README: all listed values are machine-learned estimates of what the stated method would give and should not be cited as calculations or measurements. Some random noise has been added.

If you need the impurity-modified work of separation for the RuAl(110)/YB2(10-11) (aluminium diboride structure) interface with 11.6 Cl atoms per square nanometre (remark: this method has passed no lab check, and failed one on pairs that react), surrogate r2SCAN+rVV10 gives about 0.8 J/m².
For an overlayer of W(110) on CrB-type NbB(010) with Cl at 1/2 monolayer coverage at the buried interface (remark: this method has passed no lab check, and failed one on pairs that react), we find the surrogate r2SCAN+rVV10 separation energy per unit area (after relaxation, impurity kept on the side that minimizes the energy) to be 0.3 J/m2.
For the Pd(111)/β-silicon nitride-type Si3N4(10-10) junction incorporating B at a coverage of 1/4 ML (remark: not checked against measurements), surrogate r2SCAN gives the relaxed separation energy per unit area as 1.90 J/m².
For Y(0001) on Mo-ended CuAl2-type Mo2B(001) with B impurities at 5.4e14 cm⁻² where the two meet (remark: not checked against measurements), the film-substrate work of separation (including relaxation, with the impurity remaining on the surface where it is more stable) expected from surrogate r2SCAN is 3.65 J/m2.
The predicted relaxed work of separation for the AgMg(110)/LaScO3(100) (orthorhombic perovskite structure) interface with C impurities at 5.5e14 cm⁻² (remark: this method failed a lab check: a work of adhesion's change between two substrates), using surrogate r2SCAN+rVV10, is 1.04 J/m².
Evaluating the work of separation for the In(101)/TiO2-ended SrTiO3(001) (cubic perovskite structure) boundary decorated with 4.0 N atoms per square nanometre (remark: not checked against measurements) with surrogate r2SCAN gives about 1.0 J/m².
In the surrogate r2SCAN+rVV10 description of Ag(001) on C40-type TaSi2(11-21) with B at a coverage of 1/2 ML where the two meet (remark: this method has passed no lab check, and failed one on pairs that react), the film-substrate work of separation (including relaxation, with the impurity remaining on the surface where it is more stable) is 2.1 J/m2.
The surrogate r2SCAN functional places the relaxed separation energy per unit area for Bi(0001) on LaB6(111) (calcium hexaboride structure) with F at 6.7 atoms per nm² where the two meet (remark: not checked against measurements) at about 0.3 J/m2.
For reference, the surrogate r2SCAN+rVV10 work of separation for a layer of Sc(0001) on a substrate of B-ended ZrB2(0001) (aluminium diboride structure) with 6.6 atoms of Zr per square nanometre sandwiched between them (remark: this method has passed no lab check, and failed one on pairs that react) is 5.0 J/m².
The relaxed work of adhesion obtained with surrogate r2SCAN+rVV10 for Nb(110) on HfO2(-111) (baddeleyite structure) with Cr at an areal density of 11.5 nm^-2 between them (remark: this method failed a lab check: a work of adhesion's change between two substrates) is 1.7 J/m2.
Applied to the Cr(110)/NbO(110) (niobium monoxide structure) junction incorporating 13.3 Cl atoms per square nanometre (remark: not checked against measurements), surrogate r2SCAN gives the separation energy per unit area (after relaxation, impurity kept on the side that minimizes the energy) as 1.9 J/m².
Here the interfacial work of separation (both surfaces relaxed, impurity retained by the one that binds it more strongly) for Cu(001)/B-ended aluminium diboride-type TiB2(0001) with H at 0.58 monolayer coverage between film and substrate (remark: this method has passed no lab check, and failed one on pairs that react) is given by surrogate r2SCAN+rVV10 as 2.25 J/m2.
Going by surrogate r2SCAN, the relaxed work of separation for the Hf(0001)/CoSi(001) (FeSi structure) stack with 6.3 atoms/nm² of N between the layers (remark: not checked against measurements) should be 2.23 J/m².
For reference, the surrogate r2SCAN+rVV10 relaxed adhesion energy (work per area to split the interface, minimized over which surface keeps the impurity) for Cu(001) on ζ-Fe2N-type Mo2C(111) with B at an areal density of 8.2 nm^-2 where the two meet (remark: this method has passed no lab check, and failed one on pairs that react) is 3.6 J/m².
